Estimated by a model fitted to DFT

RbLaSe2(0001)/aluminum phosphide (111)A interface by ML-r²SCAN+rVV10 => work of separation 0.2 J/m^2
potassium sulfide (110)/SnF3(110) interface by ML-r²SCAN+rVV10 => work of separation 0.8 J/m^2
molybdenum diphosphide (021)/yttrium oxyfluoride (0001) interface by ML-r²SCAN+rVV10 (remark: this method failed a lab check: work of separation) => work of separation 0.4 J/m^2
zirconium diboride (0001)/Cu3Au(111) interface by ML-r²SCAN+rVV10 => work of separation 3.9 J/m^2
sodium(110)/vanadium dihydride (111) interface by ML-r²SCAN+rVV10 => work of separation 0.9 J/m^2
Ta2Ni(110)/arsenic triselenide (010) interface by ML-r²SCAN+rVV10 (remark: this method failed a lab check: work of separation) => work of separation 3.2 J/m^2
tantalum(100)/BaAu2O4(100) interface by ML-r²SCAN+rVV10 (remark: this method failed a lab check: work of separation) => work of separation 5.2 J/m^2
rubidium bromide (100)/yttrium platinum antimonide (110) interface by ML-r²SCAN+rVV10 => work of separation 0.5 J/m^2
niobium phosphide (001)/zinc thiogallate (100) interface by ML-r²SCAN+rVV10 (remark: this method failed a lab check: work of separation) => work of separation 2 J/m^2
Nb2AlC(0001)/rock-salt niobium nitride (100) interface by ML-r²SCAN+rVV10 => work of separation 3.5 J/m^2
manganese arsenide (10-10)/Pd3B(001) interface by ML-r²SCAN+rVV10 => work of separation 2.2 J/m^2
osmium(0001)/thallium bismuth telluride (0001) interface by ML-r²SCAN+rVV10 (remark: this method failed a lab check: work of separation) => work of separation 1 J/m^2
TiN(001) on B-ended TiB2(0001) (aluminium diboride structure) by ML-r²SCAN+rVV10 (remark: this method has passed no lab check, and failed one on pairs that react) => work of separation 2.8 J/m^2
Fm-3m Rh(111) on Pc Ag2ZnSiO4(010) by ML-r²SCAN+rVV10 (remark: this method failed a lab check: work of separation) => work of separation 1.9 J/m^2
P-6m2 WC(11-20) on Fm-3m Ar(111) by ML-r²SCAN+rVV10 (remark: this method failed a lab check: work of separation) => work of separation 0.1 J/m^2
iron(111)/dititanium nitride (111) interface by ML-r²SCAN+rVV10 => work of separation 4.2 J/m^2
cobalt aluminide (110) in contact with zinc blende-type boron nitride (110) by ML-r²SCAN+rVV10 (remark: this method failed its lab check) => work of separation 2.1 J/m^2
nickel disilicide (111)/arsenic trisulfide (010) interface by ML-r²SCAN+rVV10 (remark: this method failed a lab check: work of separation) => work of separation 0.5 J/m^2
P4132 Ta3Al2C(110) on P-4m2 AlInAs2(100) [zincblende (110)] by ML-r²SCAN+rVV10 (remark: this method failed a lab check: work of separation) => work of separation 2.2 J/m^2
titanium nitride (100)/silver indium oxide (01-12) interface by ML-r²SCAN+rVV10 (remark: this method failed a lab check: work of separation) => work of separation 1.5 J/m^2
P4/nmm WO3(001) on Immm Na2PtO2(001) by ML-r²SCAN+rVV10 => work of separation 0.6 J/m^2
Pm-3m NdCd(100) on Pm-3m TiRe(111) by ML-r²SCAN+rVV10 => work of separation 3.7 J/m^2
Sc5Ge3(10-11)/MgAg(111) interface by ML-r²SCAN+rVV10 => work of separation 2.1 J/m^2
gold(I) bromide (001)/copper aluminum ditelluride (110) interface by ML-r²SCAN+rVV10 => work of separation 0.2 J/m^2